Estimated by a model fitted to DFT

- interface between In(101) and Ru-terminated RuSi(111): ML-estimated r2SCAN+rVV10 (remark: this method has passed no lab check, and failed one on pairs that react) work of separation 2.53 J/m²
- Au(111)/Zr₅Te₄(100) junction: ML-estimated r2SCAN+rVV10 work of separation 1.39 J/m²
- Fm-3m Cu(100) on Pm-3m ScRh3(100): ML-estimated r2SCAN+rVV10 work of separation 4.06 J/m²
- hexagonal MoTe₂(0001)/SiSe₂(010) junction: ML-estimated r2SCAN+rVV10 work of separation 0.22 J/m²
- InF₃(10-14)/Ba₄Sb₂O(001) junction: ML-estimated r2SCAN+rVV10 work of separation 1.78 J/m²
- Ta₄N₅(001)/Nb₃S₄(10-10) junction: ML-estimated r2SCAN+rVV10 work of separation 2.23 J/m²
- CoAl(110) on MoB(110) (α-MoB structure): ML-estimated r2SCAN+rVV10 (remark: this method has passed no lab check, and failed one on pairs that react) work of separation 4.02 J/m²
- Cu(111)/TiSi₂(111) [Fddd] junction: ML-estimated r2SCAN+rVV10 work of separation 2.57 J/m²
- Fe₃O₄(110)/YPt₃(110) junction: ML-estimated r2SCAN+rVV10 work of separation 3.09 J/m²
- In(110)/Ba₄Sb₂O(001) junction: ML-estimated r2SCAN+rVV10 (remark: this method failed a lab check: work of separation) work of separation 0.9 J/m²
- Ti₂InN(0001)/MoSi₂(001) junction: ML-estimated r2SCAN+rVV10 work of separation 4.54 J/m²
- ZrSi₂(021)/zinc-blende BN(110) junction: ML-estimated r2SCAN+rVV10 (remark: this method failed a lab check: work of separation) work of separation 1.13 J/m²
- Mo₂GaC(0001)/GeSb₂Te₄(0001) junction: ML-estimated r2SCAN+rVV10 (remark: this method failed a lab check: work of separation) work of separation 2.19 J/m²
- interface between In(101) and WO₂(100): ML-estimated r2SCAN+rVV10 (remark: this method has passed no lab check, and failed one on pairs that react) work of separation 0.95 J/m²
- HfN(100)/Nb₃Si₂(100) junction: ML-estimated r2SCAN+rVV10 work of separation 2.53 J/m²
- Sb₂Te(0001)/BaPdS₂(110) junction: ML-estimated r2SCAN+rVV10 (remark: this method failed a lab check: work of separation) work of separation 0.32 J/m²